At the ML-r²SCAN+rVV10 level, a neutral S vacancy defect in orthorhombic CaGa₂S₄ (Cccm, orthorhombic) (μ_S at the S-rich limit) shows an E_f of 2.89 eV. At the ML model of the study of a defect (r²SCAN+rVV10, against HSE06's band edges) level, Hg-site La in cinnabar-type HgTe (remark: further charges may be stable) shows a ΔE_f of the defect at midgap under optimal growth conditions for its formation of 1.09 eV.